These calculated values have been blurred a little, so none is exact.

Next is Zr2Si on Si(001), with segregated Se (remark: this method failed its lab check), where approximate r2SCAN with HSE06 band edges puts the electron barrier at 0.1 eV.
If you need the migration barrier (in all three dimensions) for diffusion of the Si_In-V_In complex in indium oxide (Ia-3, bixbyite, charge state -2), approximate DFT-r2SCAN gives 2.16 eV.
The approximate DFT-r2SCAN number for the activation energy of diffusion of diffusion of the Zn_W-V_W complex in tungsten (Im-3m, bcc) is about 5.37 eV.
In the case of orthorhombic Ag2BaSnSe4(001) grown on orthorhombic ScAlN2(110) [wurtzite (10-10)], the conduction offset (film less substrate) from approximate r2SCAN+rVV10 with HSE06 band edges is -2.07 eV.
We consider a WTeSe/molybdenum ditelluride heterobilayer, for which the approximate r2SCAN+rVV10 with HSE06 band edges electron barrier from the lower sheet into the upper is -0.20 eV.
